| Compound | Space group | System | Theory | Remark | Energy of defect formation with the Fermi level at the gap centre [eV] |
|---|---|---|---|---|---|
| KNbTeO₆ | P312, no. 149 | point defect Cl_O, in the growth that favours it most | ML-r²SCAN with HSE06 band edges | further charges may be stable | 0.74 |